Machine-learning estimates, not calculations

formula  method  remark  work of separation [J/m²]
Ni5Ge3 (100) (C2) grown on SrHCl (001) (P4/nmm)  surrogate r2SCAN+rVV10  this method failed a lab check: work of separation  0.5
Mo2C (010) (Pbcn) grown on NdCd (111) (Pm-3m)  surrogate r2SCAN+rVV10  -  3.4
P6/mmm YB2(10-10) on P-6m2 WC(11-20)  surrogate r2SCAN+rVV10  -  5.2
SrNbO3 (010) (Pnma) grown on Hf3Te2 (001) (I4/mmm)  surrogate r2SCAN+rVV10  -  0.9
V3S (110) (I-42m) grown on Li3Sb (100) (Fm-3m)  surrogate r2SCAN+rVV10  this method failed a lab check: work of separation  1.3
R-3m Pt3Te4(0001) on P63/mmc Ta2AlC(0001)  surrogate r2SCAN+rVV10  -  2.3
MgAg (110) (Pm-3m) grown on BaSe3 (101) (P-421m)  surrogate r2SCAN+rVV10  this method failed a lab check: work of separation  1.4
interface between TiAl (101) and B-terminated MgB2 (10−14) (aluminium diboride type)  surrogate r2SCAN+rVV10  this method has passed no lab check, and failed one on pairs that react  2.6
Fm-3m Ag(100) on Pn-3m Ag2O(100)  surrogate r2SCAN+rVV10  this method failed a lab check: work of separation  2
YIr2 (110) (Fd-3m) grown on Li2Se (110) (Fm-3m)  surrogate r2SCAN+rVV10  this method failed a lab check: work of separation  1.6
interface between In (101) and Ru-terminated RuSi (111) (caesium chloride type)  surrogate r2SCAN+rVV10  this method has passed no lab check, and failed one on pairs that react  2.5
Im-3m Li(110) on I-43d Sc4C3(110)  surrogate r2SCAN+rVV10  this method failed a lab check: work of separation  1.4
Ta2C (10-10) (P-3m1) grown on Zr3AlN (021) (Cmcm)  surrogate r2SCAN+rVV10  -  5.3
Co (110) (Fm-3m) grown on CaH2 (100) (Pnma)  surrogate r2SCAN+rVV10  this method failed a lab check: work of separation  2.3
Fm-3m Pt(111) on Pm-3m Ni3Si(110)  surrogate r2SCAN+rVV10  -  4.5
interface between Co (0001) and MgTiO3 (0001) (ilmenite type)  surrogate r2SCAN+rVV10  this method failed a lab check: a work of adhesion's change between two substrates  0.7
TiSi2 (111) (Fddd) grown on AlF3 (01-12) (R-3c)  surrogate r2SCAN+rVV10  this method failed a lab check: work of separation  0.3
ScPd3 (100) (Pm-3m) grown on LaPt2 (110) (Fd-3m)  surrogate r2SCAN+rVV10  -  3
Cs (110) (Im-3m) grown on Hf2S (10-12) (P63/mmc)  surrogate r2SCAN+rVV10  -  0.7
Al (100) (Fm-3m) grown on Rb3AuO (100) (Pm-3m)  surrogate r2SCAN+rVV10  this method failed a lab check: work of separation  0.9
HfB12 (100) (Fm-3m) grown on Gd3NbO7 (010) (Cmcm)  surrogate r2SCAN+rVV10  this method failed a lab check: work of separation  1.3
YbIn (110) (Pm-3m) grown on CaS (100) (Fm-3m)  surrogate r2SCAN+rVV10  this method failed a lab check: work of separation  0.7
ThN (100) (Fm-3m) grown on ZnSiN2 (010) (Pna21)  surrogate r2SCAN+rVV10  this method failed a lab check: work of separation  2.9
interface between Ta (110) and GeO2 (101) (rutile structure)  surrogate r2SCAN+rVV10  this method failed a lab check: a work of adhesion's change between two substrates  5